Learned estimates of DFT results for known or invented materials.

| Crystal | Symmetry | Method | Resistivity times mean free path [×10⁻¹⁶ Ω m²] |
|---|---|---|---|
| Mo12In3Ga | P4/mmm, tetragonal | ML-DFT (r2SCAN) | 15.1 |
| Sr2RhGe2 | C2/m, monoclinic | ML-DFT (r2SCAN) | 29.8 |
| Ta2Nb2FeNiMo2 | P4/nmm, tetragonal | ML-DFT (r2SCAN) | 13.7 |
| Y5Ni2V | I4/mcm | ML-DFT (r2SCAN) | 30.7 |